Estimates, from a fitted model

# ML-estimated volume per atom [Å³]; ML-estimated Knoop hardness [HV]; ML-estimated thermal conductivity [W m⁻¹ K⁻¹]; ML-estimated linear thermal expansion coefficient [10⁻⁶/K]
GdAg3 | 20.5 180 30 16.7
BaTl2SnS4 | 28.1 120 0.62 15.0
NF₄Tl(NF₃)Cl₄ | 18.98 44 0.73 34.3
Ba₂Lu₀.₉₈In₀.₀₂BiO₆ | 15.43 791 3.4 8.3
C₃H₃O₂F₄I (P-1, #2) | 13.41 110 1.2 32.3
Rb₂SeBr₆ | 32.4 80 0.56 40.7
thallium cadmium tin selenide (Tl₂CdSnSe₄) | 27.9 110 0.49 10.2
lutetium nickel nitride (Lu₃NiN) | 18.53 753 11 10.7
rubidium tin iodide (RbSn₂I₉) | 44.5 67 0.41 31.3
P4TeC4 (P212121) | 21.8 300 5.4 21.7
intermetallic CeIn₂Ni₂ | 19.79 380 19 14.3
NiPH₄CS₄ | 15.19 230 2.4 18.8
scandium chromium copper boride (Sc₂CrCu₅B₂) | 12.48 788 10 12.5
Gd₂B₅F₂₁ | 12.74 350 3.0 15.1
Ca3Sc2Ti3O12 | 11.60 1000 3.2 10.5
NaSiO₃ | 13.17 400 3.1 17.9
cesium potassium cobalt oxide (Cs₂K₄Co₂O₅) | 21.5 200 1.1 24.0
LaTiBrO₃ (Pnma, #62) | 16.38 470 2.1 11.0
lanthanum aluminum cobalt selenide (La₃AlCoSe₇) | 25.2 350 1.0 11.4
K₂GaBS₄ | 24.6 170 1.4 27.1
YbS₂Se | 21.6 240 3.2 14.5
cadmium bismuth chloride (CdBi₄Cl₆) | 29.9 75 0.51 24.7
Si₂PbAu₂ (Cmcm, #63) | 19.78 300 23 14.1
H₃C₅S₂N₄ | 12.38 140 3.1 30.0